Surrogate-model predictions

Compound  Symmetry  Case  Method  Migration barrier [eV]
tetragonal ZrO2  -  Fe interstitial in the 0 charge state  surrogate r2SCAN  1.43
SiC  P63mc  Cr_C-V_C pair in the -2 charge state, 4H  ML-r2SCAN  4.02